Task: estimate the ML-r²SCAN result for amorphous SiO2/HfO2 with a mixed-oxide dipole layer (50% Ga, 50% P) (remark: a learned potential made the glass; this method failed a lab check; the HfO2 is largely crystalline).
Answer: threshold shift -0.156 V

Task: estimate the ML-r²SCAN result for a-SiO2/a-HfO2 (oxide layer: 50% Al + 50% Ta, 10.9×10¹⁴ cations/cm²) (remark: a learned potential made the glass; this method failed a lab check; the HfO2 is largely crystalline).
Answer: threshold shift 0.065 V

Task: estimate the ML-r²SCAN result for amorphous SiO2/HfO2 with a mixed-oxide dipole layer (50% Dy, 50% Y) (remark: a learned potential made the glass; this method failed a lab check; the HfO2 is largely crystalline).
Answer: threshold shift -0.390 V

Q: What does ML-r²SCAN give for amorphous SiO2/HfO2 with an oxide layer of 50% Pr and 50% Zr (remark: a learned potential made the glass; this method failed a lab check; the HfO2 is largely crystalline)?
A: The threshold shift is -0.373 V.

Task: estimate the ML-r²SCAN result for amorphous SiO2/HfO2 with a mixed-oxide dipole layer (75% Li, 25% Eu) (remark: a learned potential made the glass; this method failed a lab check; the HfO2 is largely crystalline).
Answer: threshold shift -0.770 V

Task: estimate the ML-r²SCAN result for amorphous SiO2/HfO2 with a mixed-oxide dipole layer (75% La, 25% Te) (remark: a learned potential made the glass; this method failed a lab check; the HfO2 is largely crystalline).
Answer: threshold shift -0.617 V

Q: What does ML-r²SCAN give for a-SiO2/a-HfO2 (oxide layer: 50% Yb + 50% Nb, 10.9×10¹⁴ cations/cm²) (remark: a learned potential made the glass; this method failed a lab check; the HfO2 is largely crystalline)?
A: The threshold shift is -0.090 V.

Task: estimate the ML-r²SCAN result for amorphous SiO2/HfO2 with an oxide layer of 75% Mo and 25% In (remark: a learned potential made the glass; this method failed a lab check; the HfO2 is largely crystalline).
Answer: threshold shift -0.233 V

Q: What does ML-r²SCAN give for amorphous SiO2/HfO2 with a mixed-oxide dipole layer (75% Ca, 25% Ta) (remark: a learned potential made the glass; this method failed a lab check; the HfO2 is largely crystalline)?
A: The threshold shift is -0.703 V.

Task: estimate the ML-r²SCAN result for amorphous SiO2/HfO2 with an oxide layer of 75% Ac and 25% Mo (remark: a learned potential made the glass; this method failed a lab check; the HfO2 is largely crystalline).
Answer: threshold shift -0.528 V

Q: What does ML-r²SCAN give for amorphous SiO2/HfO2 with an oxide layer of Zr, at 10.9×10¹⁴ cations/cm² (remark: a learned potential made the glass; this method failed a lab check; the HfO2 is largely crystalline)?
A: The threshold shift is -0.091 V.

Q: What does ML-r²SCAN give for amorphous SiO2/HfO2 with a mixed-oxide dipole layer (75% B, 25% Pm) (remark: a learned potential made the glass; this method failed a lab check; the HfO2 is largely crystalline)?
A: The threshold shift is -0.295 V.

Q: What does ML-r²SCAN give for amorphous SiO2/HfO2 with a mixed-oxide dipole layer (75% Sc, 25% Nb) (remark: a learned potential made the glass; this method failed a lab check; the HfO2 is largely crystalline)?
A: The threshold shift is -0.095 V.

Task: estimate the ML-r²SCAN result for amorphous SiO2/HfO2 with an oxide layer of 75% Pa and 25% Ho (remark: a learned potential made the glass; this method failed a lab check; the HfO2 is largely crystalline).
Answer: threshold shift -0.149 V

Task: estimate the ML-r²SCAN result for amorphous SiO2/HfO2 with a mixed-oxide dipole layer (75% Ca, 25% In) (remark: a learned potential made the glass; this method failed a lab check; the HfO2 is largely crystalline).
Answer: threshold shift -0.733 V

Task: estimate the ML-r²SCAN result for amorphous SiO2/HfO2 with a mixed-oxide dipole layer (50% Ba, 50% Eu) (remark: a learned potential made the glass; this method failed a lab check; the HfO2 is largely crystalline).
Answer: threshold shift -0.968 V

Q: What does ML-r²SCAN give for amorphous SiO2/HfO2 with a mixed-oxide dipole layer (50% Sm, 50% Sr) (remark: a learned potential made the glass; this method failed a lab check; the HfO2 is largely crystalline)?
A: The threshold shift is -0.892 V.

Q: What does ML-r²SCAN give for amorphous SiO2/HfO2 with a mixed-oxide dipole layer (75% Ge, 25% Zr) (remark: a learned potential made the glass; this method failed a lab check; the HfO2 is largely crystalline)?
A: The threshold shift is -0.076 V.

Task: estimate the ML-r²SCAN result for amorphous SiO2/HfO2 with a mixed-oxide dipole layer (50% Ho, 50% Rb) (remark: a learned potential made the glass; this method failed a lab check; the HfO2 is largely crystalline).
Answer: threshold shift -1.174 V

Q: What does ML-r²SCAN give for amorphous SiO2/HfO2 with a mixed-oxide dipole layer (75% Rb, 25% Sr) (remark: a learned potential made the glass; this method failed a lab check; the HfO2 is largely crystalline)?
A: The threshold shift is -2.014 V.

Task: estimate the ML-r²SCAN result for amorphous SiO2/HfO2 with a mixed-oxide dipole layer (50% Dy, 50% Ti) (remark: a learned potential made the glass; this method failed a lab check; the HfO2 is largely crystalline).
Answer: threshold shift -0.193 V

Q: What does ML-r²SCAN give for amorphous SiO2/HfO2 with a mixed-oxide dipole layer (75% Ga, 25% Sr) (remark: a learned potential made the glass; this method failed a lab check; the HfO2 is largely crystalline)?
A: The threshold shift is -0.316 V.

Q: What does ML-r²SCAN give for amorphous SiO2/HfO2 with an oxide layer of 50% Nd and 50% Ti (remark: a learned potential made the glass; this method failed a lab check; the HfO2 is largely crystalline)?
A: The threshold shift is -0.301 V.

Q: What does ML-r²SCAN give for amorphous SiO2/HfO2 with a mixed-oxide dipole layer (75% Tb, 25% Te) (remark: a learned potential made the glass; this method failed a lab check; the HfO2 is largely crystalline)?
A: The threshold shift is -0.435 V.

Task: estimate the ML-r²SCAN result for amorphous SiO2/HfO2 with a mixed-oxide dipole layer (75% In, 25% W) (remark: a learned potential made the glass; this method failed a lab check; the HfO2 is largely crystalline).
Answer: threshold shift -0.166 V

Task: estimate the ML-r²SCAN result for a-SiO2/a-HfO2 (oxide layer: 50% In + 50% Nb, 10.9×10¹⁴ cations/cm²) (remark: a learned potential made the glass; this method failed a lab check; the HfO2 is largely crystalline).
Answer: threshold shift -0.139 V

Q: What does ML-r²SCAN give for amorphous SiO2/HfO2 with a mixed-oxide dipole layer (50% In, 50% Nb) (remark: a learned potential made the glass; this method failed a lab check; the HfO2 is largely crystalline)?
A: The threshold shift is -0.139 V.

Q: What does ML-r²SCAN give for amorphous SiO2/HfO2 with a mixed-oxide dipole layer (50% Al, 50% B) (remark: a learned potential made the glass; this method failed a lab check; the HfO2 is largely crystalline)?
A: The threshold shift is 0.027 V.

Task: estimate the ML-r²SCAN result for amorphous SiO2/HfO2 with a mixed-oxide dipole layer (75% Al, 25% Ba) (remark: a learned potential made the glass; this method failed a lab check; the HfO2 is largely crystalline).
Answer: threshold shift -0.402 V

Q: What does ML-r²SCAN give for amorphous SiO2/HfO2 with an oxide layer of 75% Yb and 25% Nd (remark: a learned potential made the glass; this method failed a lab check; the HfO2 is largely crystalline)?
A: The threshold shift is -0.349 V.

Q: What does ML-r²SCAN give for amorphous SiO2/HfO2 with an oxide layer of 75% Mo and 25% W (remark: a learned potential made the glass; this method failed a lab check; the HfO2 is largely crystalline)?
A: The threshold shift is -0.223 V.

Q: What does ML-r²SCAN give for amorphous SiO2/HfO2 with a mixed-oxide dipole layer (50% Ag, 50% Bi) (remark: a learned potential made the glass; this method failed a lab check; the HfO2 is largely crystalline)?
A: The threshold shift is -0.879 V.